Output of a DFT surrogate for known or invented materials (not calculations)

With ML-HSE06, we obtain for MgBaCr4Se8 (F-43m) an ε_∞ of 8.1.
Calculations on MnAl2TeO8 (Cmmm, orthorhombic) with ML-r2SCAN+U and HSE06 yield an ε_∞ of 4.50.
With ML-PBEsol, on the structure from r2SCAN, we obtain for AcTi22PO48 (Cmm2, orthorhombic) an ε_∞ of 6.31.
Calculations on AgMg2GaO4 (I-42m, tetragonal) with ML-r2SCAN and r2SCAN+rVV10 yield an ε_∞ of 3.60.
With ML-r2SCAN, we obtain for Cs2CdGeSe4 (C2/c, monoclinic) an electronic contribution to the dielectric constant from r2SCAN of 4.64.
Calculations on Si4Sn5Sb12Te21S12 (P-1) with ML-r2SCAN yield an electronic contribution to the dielectric constant from r2SCAN of 13.1.
With ML-r2SCAN+U and HSE06, we obtain for Ba4Cr4Mo2Ru2O23 (P1, triclinic) an ε_∞ of 4.87.
With ML-r2SCAN, we obtain for Sr3Ca10Cd6CuO20 (C2/m, monoclinic) an electronic contribution to the dielectric constant from r2SCAN of 4.21.
Calculations on Ba4AlSbO8 (Cmmm, orthorhombic) with ML-HSE06 yield an ε_∞ of 3.76.
With ML-r2SCAN, we obtain for MgTe2O5 (I-4, tetragonal) an electronic contribution to the dielectric constant from r2SCAN of 3.83.
With ML-r2SCAN and HSE06, we obtain for KAcPdO3 (C2/m, monoclinic) an ε_∞ of 4.35.
With ML-r2SCAN, we obtain for NaLaSe2 (R-3m, rhombohedral) an electronic contribution to the dielectric constant from r2SCAN of 5.36.
With ML-HSE06, we obtain for K2SnF6 (P-3m1, trigonal) an ε_∞ of 2.03.
With ML-r2SCAN, we obtain for La4Bi6O15 (Ima2, orthorhombic) an ε_∞ of 5.22.
Calculations on Sr2Lu8GeO14 (I-42m, tetragonal) with ML-r2SCAN yield an ε_∞ of 4.63.
With ML-r2SCAN, we obtain for InGaSe3 (P61) an ε_∞ of 6.78.
Calculations on MoB3As5 (P3m1, trigonal) with ML-r2SCAN yield an electronic contribution to the dielectric constant from r2SCAN of 14.3.
Calculations on Mn2Be5Cd5Te6Se6 (P1) with ML-r2SCAN+rVV10 and HSE06 yield an ε_∞ of 6.64.
With ML-HSE06, we obtain for Sr3BSbN2 (P2_12_12_1, orthorhombic) an ε_∞ of 5.66.
With ML-r2SCAN, we obtain for ZrSiAs4O14 (P1, triclinic) an electronic contribution to the dielectric constant from r2SCAN of 3.03.
With ML-r2SCAN+U and HSE06, we obtain for LiPr2Y2CoO8 (P1, triclinic) an ε_∞ of 4.40.
Calculations on CdSe (F-43m, cubic) with ML-r2SCAN yield an ε_∞ of 6.60.
Calculations on GaGe2Si4As (R3m, rhombohedral) with ML-r2SCAN and r2SCAN+rVV10 yield an ε_∞ of 12.6.
With ML-HSE06, we obtain for Sr5N2O2 (C2/m, monoclinic) an ε_∞ of 4.68.